## Ba2SrPt2 (Immm, orthorhombic)
ML-DFT (r2SCAN) results
⟨ε2^inter⟩ (800–2500 nm): 18.1

## Zr4NiGe7Ir2Ru5 (P4/mmm)
ML-DFT (r2SCAN) results
⟨ε2^inter⟩ (800–2500 nm): 30.7

## La2CaAl6Si4 (R-3m, rhombohedral)
ML-DFT (r2SCAN) results
⟨ε2^inter⟩ (800–2500 nm): 23.5

## Ca2Ag3In5 (Ibam)
ML-DFT (r2SCAN) results
⟨ε2^inter⟩ (800–2500 nm): 33.5